1. amorphous 94SiO2–6SrO (mol%): ML-r²SCAN+rVV10 (remark: a learned potential made the glass) per-atom formation energy -3.00 eV per atom
2. a-B95H5 (3.457 g/cc): ML-r²SCAN+rVV10 (remark: a learned potential made the glass) per-atom formation energy 0.29 eV per atom
3. amorphous Cr59Si41 oxide: ML-r²SCAN+rVV10 (remark: a learned potential made the glass) per-atom formation energy -2.41 eV per atom
4. amorphous Si93O7 at 1.810 g/cm³: ML-r²SCAN+rVV10 (remark: a learned potential made the glass) per-atom formation energy 0.10 eV per atom
5. a-Ta7Te93: ML-r²SCAN+rVV10 (remark: a learned potential made the glass) per-atom formation energy 0.05 eV per atom
6. amorphous Si38B27Al25Ca10 oxide: ML-r²SCAN+rVV10 (remark: a learned potential made the glass) per-atom formation energy -2.95 eV per atom
7. Zr49Si20Hf31 metallic glass: ML-r2SCAN (remark: a learned potential made the glass) per-atom formation energy -0.30 eV per atom
8. a-Ga19Sb7Se41Te33: ML-r²SCAN+rVV10 (remark: a learned potential made the glass) per-atom formation energy -0.25 eV per atom
9. amorphous Si87Ba13 oxynitride with 66% N: ML-r²SCAN+rVV10 (remark: a learned potential made the glass) per-atom formation energy -1.72 eV per atom
10. Fe41Ti35B11Si13 metallic glass: ML-r2SCAN (remark: a learned potential made the glass) per-atom formation energy -0.20 eV per atom
11. amorphous Si68Co32 oxynitride with 18% N: ML-r²SCAN+rVV10 (remark: a learned potential made the glass) per-atom formation energy -2.31 eV per atom
12. a-Ge39Sb21S40: ML-r²SCAN+rVV10 (remark: a learned potential made the glass) per-atom formation energy -0.08 eV per atom
13. amorphous S55B38Sr7 oxide: ML-r²SCAN+rVV10 (remark: a learned potential made the glass) per-atom formation energy -2.11 eV per atom
14. a-Al0.65Si0.35O0.486N0.793: ML-r²SCAN+rVV10 (remark: a learned potential made the glass) per-atom formation energy -1.92 eV per atom
15. a-Hf25Te45Se30: ML-r²SCAN+rVV10 (remark: a learned potential made the glass) per-atom formation energy -0.71 eV per atom
16. amorphous As32Ge37P31: ML-r²SCAN+rVV10 (remark: a learned potential made the glass) per-atom formation energy 0.05 eV per atom
17. amorphous Si69Ca17Y9Ta5 oxide: ML-r²SCAN+rVV10 (remark: a learned potential made the glass) per-atom formation energy -3.13 eV per atom
18. a-C61Zr39 (1.859 g/cc): ML-r²SCAN+rVV10 (remark: a learned potential made the glass) per-atom formation energy -0.21 eV per atom
19. a-In29Ge18Te31Ag22: ML-r²SCAN+rVV10 (remark: a learned potential made the glass) per-atom formation energy -0.04 eV per atom
20. amorphous 65TiO2–22ZrO2–13BaO (mol%): ML-r²SCAN+rVV10 (remark: a learned potential made the glass) per-atom formation energy -3.44 eV per atom
21. amorphous In34Ti32Al25Ge9 oxide: ML-r²SCAN+rVV10 (remark: a learned potential made the glass) per-atom formation energy -2.66 eV per atom
22. amorphous Si74Co26 oxide: ML-r²SCAN+rVV10 (remark: a learned potential made the glass) per-atom formation energy -2.74 eV per atom
23. Co65Ta21P14 metallic glass: ML-r2SCAN (remark: a learned potential made the glass) per-atom formation energy -0.16 eV per atom
24. a-Si21H66N13 (2.561 g/cc): ML-r²SCAN+rVV10 (remark: a learned potential made the glass) per-atom formation energy -0.11 eV per atom